B3 Ca2 In1 Ir4 (P-4m2, #115) was studied in ML-DFT-r2SCAN, where its unscreened plasma frequency equals 3.45 eV. Within ML-DFT-r2SCAN, Zr4IrZn3 (Pmmm) is found to have an intraband plasma energy at the r2SCAN level of 2.85 eV. C3 O1 Zr4 (C2/m, #12) was studied in ML-DFT-r2SCAN, where its unscreened plasma frequency equals 4.88 eV. Ni4 Sr3 Zn2 (C2/m, #12) was studied in ML-DFT-r2SCAN, where its unscreened plasma frequency equals 3.45 eV.